ML-r²SCAN+rVV10 gives P42/mnm SnO2(101) on P-4m2 Ga2AsP(100) [zincblende (110)] (remark: this method failed a lab check) a separation work of 1.26 J/m2. ML-r²SCAN+rVV10 predicts that Pm-3m ScAl3(110) on Pnma P2O5(100) (remark: this method failed a lab check) has a separation work of 0.41 J/m2. ML-r²SCAN+rVV10 predicts that an YPd3(100) [Pm-3m]/TaAs2(100) [C2/m] junction, coincidence cell 4 (remark: this method failed a lab check) has a separation work of 3.04 J/m2. ML-r²SCAN+rVV10 gives a CaZn2As2(10-11) [P-3m1]/Ca3WO6(001) [P21/c] junction, coincidence cell 3 (remark: this method failed a lab check) a separation work of 1.10 J/m2. ML-r²SCAN+rVV10 gives a LaGa2(10-11) [P6/mmm]/GeTe(100) [Fm-3m] junction (remark: this method failed a lab check) a separation work of 1.25 J/m2. ML-r²SCAN+rVV10 gives a GdAlO3(001) [Pnma]/MoO2(101) [P42/mnm] junction (remark: this method failed a lab check) a separation work of 2.62 J/m2. ML-r²SCAN+rVV10 gives an IrP3(100) [Im-3]/Zr5Ge3(10-10) [P63/mcm] junction (remark: this method failed a lab check) a separation work of 3.73 J/m2. ML-r²SCAN+rVV10 gives a NbP(001) [I41md]/BaCu2Se2(100) [Pnma] junction (remark: this method failed a lab check) a separation work of 2.83 J/m2. ML-r²SCAN+rVV10 gives a NbIr(101) [P4/mmm]/Zr5Te4(110) [I4/m] junction (remark: this method failed a lab check) a separation work of 2.21 J/m2. ML-r²SCAN+rVV10 predicts that a MgBr2(0001) [P-3m1]/HfZrO4(101) [P-1] [baddeleyite (-101)] junction (remark: this method failed a lab check) has a separation work of 0.31 J/m2. ML-r²SCAN+rVV10 predicts that a Cu(100) [Fm-3m]/HoNiSb(110) [F-43m] junction (remark: this method failed a lab check) has a separation work of 2.46 J/m2. ML-r²SCAN+rVV10 predicts that P42/nmc Nb4O5(100) on P63/mmc MoSe2(0001) (remark: this method failed a lab check) has a separation work of 1.13 J/m2. ML-r²SCAN+rVV10 predicts that Fdd2 Sr3P4(010) on I4/mmm Ba4Sb2O(001) (remark: this method failed a lab check) has a separation work of 0.63 J/m2. ML-r²SCAN+rVV10 gives a ZnSe2(100) [Pa-3]/Cu(100) [Fm-3m] junction, coincidence cell 4 (remark: this method failed a lab check) a separation work of 1.73 J/m2. ML-r²SCAN+rVV10 predicts that Im-3 IrP3(100) on R-3m NaInS2(10-14) (remark: this method failed a lab check) has a separation work of 0.67 J/m2. ML-r²SCAN+rVV10 predicts that a Li2CN2(101) [I4/mmm]/Mg2Si(111) [Fm-3m] junction, coincidence cell 3 (remark: this method failed a lab check) has a separation work of 0.67 J/m2. ML-r²SCAN+rVV10 gives a MoP(0001) [P-6m2]/SnWO4(100) [Pnna] junction, coincidence cell 2 (remark: this method failed a lab check) a separation work of 2.11 J/m2. ML-r²SCAN+rVV10 gives a BaAl2O4(0001) [P6322]/AlGaAs2(001) [P-4m2] [zincblende (100)] junction (remark: this method failed a lab check) a separation work of 1.42 J/m2. ML-r²SCAN+rVV10 gives Fm-3m Pd(110) on I41md NbAs(001) (remark: this method failed a lab check) a separation work of 4.89 J/m2. ML-r²SCAN+rVV10 gives a CaGeN2(100) [I-42d]/PbS(100) [Fm-3m] junction (remark: this method failed a lab check) a separation work of 1.16 J/m2. ML-r²SCAN+rVV10 gives a Mn2Au(001) [I4/mmm]/SiO2(10-10) [P3221] junction, coincidence cell 3 (remark: this method failed a lab check) a separation work of 2.52 J/m2. ML-r²SCAN+rVV10 predicts that an AlTi4N3(0001) [P63/mmc]/InVO4(011) [Cmcm] junction (remark: this method failed a lab check) has a separation work of 3.65 J/m2. ML-r²SCAN+rVV10 gives C2/m ZnV2O6(001) on Fm-3m TiN(100) (remark: this method failed a lab check) a separation work of 1.54 J/m2. ML-r²SCAN+rVV10 predicts that a RbHoS2(10-14) [R-3m]/LaCuOSe(100) [P4/nmm] junction (remark: this method failed a lab check) has a separation work of 0.90 J/m2. ML-r²SCAN+rVV10 predicts that a HgIn(01-12) [R-3m]/Ta2B(001) [I4/mcm] junction (remark: this method failed a lab check) has a separation work of 2.91 J/m2. ML-r²SCAN+rVV10 predicts that a MnIr(110) [P4/mmm]/SrV2O6(100) [Pnma] junction (remark: this method failed a lab check) has a separation work of 1.11 J/m2. ML-r²SCAN+rVV10 predicts that a BaSe3(001) [P-421m]/Fe4N(100) [Pm-3m] junction (remark: this method failed a lab check) has a separation work of 2.71 J/m2. ML-r²SCAN+rVV10 predicts that a Nb3Pt(100) [Pm-3n]/AlAs(110) [F-43m] junction (remark: this method failed a lab check) has a separation work of 2.60 J/m2. ML-r²SCAN+rVV10 predicts that a Nb4AlC3(0001) [P63/mmc]/CoSi(100) [P213] junction (remark: this method failed a lab check) has a separation work of 4.44 J/m2. ML-r²SCAN+rVV10 predicts that an Ac2O3(0001) [P-3m1]/Y2Si2O7(110) [C2/m] junction (remark: this method failed a lab check) has a separation work of 1.63 J/m2. ML-r²SCAN+rVV10 gives a Ti5Si4(001) [P41212]/In2O3(100) [Ia-3] junction (remark: this method failed a lab check) a separation work of 3.33 J/m2. ML-r²SCAN+rVV10 gives a PrHg(111) [Pm-3m]/MoP(0001) [P-6m2] junction (remark: this method failed a lab check) a separation work of 3.12 J/m2.